Surrogate-model predictions

## CaF2 [Fm-3m], diffusion of interstitial Cr, fluorite-type, 2+ charge state
surrogate DFT (r2SCAN) results
migration barrier: 1.89 eV

## Nb [Im-3m], migration of the Ge_Nb–V_Nb pair, bcc
ML-DFT (r2SCAN) results
migration barrier: 0.98 eV

## CdTe [F-43m], diffusion of interstitial Ta, zinc-blende, 1+ charge state
ML-predicted hybrid DFT (HSE06) results
migration barrier: 1.14 eV

## O2Ti [I4_1/amd], migration of the Ta_Ti–V_Ti pair, anatase, 3- charge state
ML-estimated DFT (r2SCAN) results
migration barrier: 2.93 eV

## O3Y2 [Ia-3], diffusion of interstitial P, bixbyite, 5+ charge state
surrogate DFT (r2SCAN) results
migration barrier: 2.52 eV

## O4SiZr [I4_1/amd], diffusion of interstitial Ag, zircon-type, neutral charge state
estimated DFT (r2SCAN) results
migration barrier: 0.07 eV

## AsGa [F-43m], migration of the Ni_Ga–V_Ga pair, zinc-blende, neutral charge state
estimated DFT (r2SCAN) results
migration barrier: 2.27 eV

## O2Sn [P4_2/mnm], diffusion of interstitial Br, rutile, 1- charge state
estimated DFT (r2SCAN) results
migration barrier: 0.34 eV

## GeO2 [P4_2/mnm], diffusion of interstitial As, rutile, 3+ charge state
ML-predicted hybrid DFT (HSE06) results
migration barrier: 1.86 eV

## O2Zr [P4_2/nmc], diffusion of interstitial Ti, tetragonal, 4+ charge state
ML-predicted DFT (r2SCAN) results
migration barrier: 2.61 eV

## OZn [P6_3mc], diffusion of interstitial Al, wurtzite, 1+ charge state
ML-predicted hybrid DFT (HSE06) results
migration barrier: 1.09 eV

## Si [Fd-3m], Al migration by the interstitial mechanism, diamond-cubic, charge +3
estimated DFT (r2SCAN) results
migration barrier: 1.24 eV

## BN [F-43m], diffusion of interstitial Se, zinc-blende, 2+ charge state
ML-predicted hybrid DFT (HSE06) results
migration barrier: 2.92 eV

## N2OSi2 [Cmc2_1], diffusion of interstitial Ru, orthorhombic, 1+ charge state
ML-estimated DFT (r2SCAN) results
migration barrier: 0.69 eV

## GaN [P6_3mc], migration of the Br_N–V_N pair, wurtzite, 3+ charge state
ML-predicted DFT (r2SCAN) results
migration barrier: 3.94 eV

## Au [Fm-3m], migration of the Ta_Au–V_Au pair, fcc
ML-DFT (r2SCAN) results
migration barrier: 1.02 eV

## HfO4Si [I4_1/amd], diffusion of interstitial Ga, zircon-type, 1- charge state
surrogate hybrid DFT (HSE06) results
migration barrier: 0.47 eV

## MgO [Fm-3m], He migration by the interstitial mechanism, rock-salt, charge +2
surrogate hybrid DFT (HSE06) results
migration barrier: 1.12 eV

## O3Sc2 [Ia-3], migration of the F_O–V_O pair, bixbyite, 3+ charge state
ML-DFT (r2SCAN) results
migration barrier: 1.08 eV

## CSi [F-43m], migration of the Zn_C–V_C pair, 3C, 4- charge state
surrogate hybrid DFT (HSE06) results
migration barrier: 4.4 eV

## CTa [Fm-3m], migration of the Zr_Ta–V_Ta pair, rock-salt
ML-DFT (r2SCAN) results
migration barrier: 4.92 eV

## GaSb [F-43m], migration of the Sn_Ga–V_Ga pair, zinc-blende, neutral charge state
ML-DFT (r2SCAN) results
migration barrier: 1.7 eV

## Ga2O3 [C2/m], diffusion of interstitial Pd, β-phase, 4+ charge state
ML-estimated DFT (r2SCAN) results
migration barrier: 1.4 eV

## CTi [Fm-3m], migration of the F_Ti–V_Ti pair, rock-salt
estimated DFT (r2SCAN) results
migration barrier: 4.6 eV

## AlN [P6_3mc], diffusion of interstitial Cr, wurtzite, 1+ charge state
surrogate DFT (r2SCAN) results
migration barrier: 2.14 eV

## WSe2 [P63/mmc], Fe migration by the interstitial mechanism, bulk 2H, charge 0
surrogate DFT (r2SCAN) results
migration barrier: 1.08 eV

## TeZn [F-43m], diffusion of interstitial Se, zinc-blende, neutral charge state
estimated DFT (r2SCAN) results
migration barrier: 0.67 eV

## Ge [Fd-3m], diffusion of interstitial Mn, diamond-cubic, 1+ charge state
ML-predicted DFT (r2SCAN) results
migration barrier: 0.31 eV

## C [Fd-3m], diffusion of interstitial I, diamond-cubic, 1- charge state
estimated hybrid DFT (HSE06) results
migration barrier: 6.26 eV